Estimates, from a fitted model

Columns: ML-estimated shear modulus G [GPa]; ML-estimated bulk modulus K [GPa]; ML-estimated Young's modulus [GPa]; ML-estimated Debye temperature Θ_D [K]
Ni4Sb0.67Sn11.33 39.1 89 106 261
Sm3Dy12ReMo2O32 66 147 174 395
Se0.008Al0.792Ni6.32W0.88 91 212 244 414
Si2Mo3C5 123 243 309 581
Hg8Pt2Sr3 18.4 51 51 150
Ti3ZnFe6O13 51 153 138 490